Estimates, from a fitted model

Columns: ML-estimated indentation hardness [GPa]; ML-estimated θ_D [K]; ML-estimated total thermal conductivity [W/(m K)]
Ho3NbSe7: 3.3 235 0.74
CsNa0.15Ag0.85Cl2: 0.46 141 0.30
B2Pt5: 6.3 247 39
ErAu4: 1.8 189 43
LiLaTe2: 1.6 195 1.3
B2Te5Ge: 3.0 183 2.9
Ga21Ag25: 2.7 230 43
Si2Ge3Pd: 6.0 346 19
NiO10TeW2: 7.4 419 3.6
GaSiPd: 6.7 315 25
MnSb2: 2.6 246 9
Pt0.995Rh0.005P2: 18 474 37
W7B3: 24 448 34
Ca0.931Mn0.1031Sc1.9579Al0.008: 1.2 290 5.5
SrHo2MoO7: 7.7 404 1.2
CePr4CdNi: 1.7 153 0.59
Nb2FeIn: 6.1 326 14
CdTmNiO3: 6.8 330 3.1
Ti0.63Hf0.37C (space group Fm-3m, cubic): 28 700 35
C2Au: 5.8 258 15
Ca0.6983Gd0.2328Mg2.061Al0.008: 2.1 316 24
Fe0.97Sb1.99V0.001As0.019O4: 2.6 262 2.3
VSb1.9Ru0.1O5: 2.5 296 2.0
CoRhGaSb: 5.9 295 10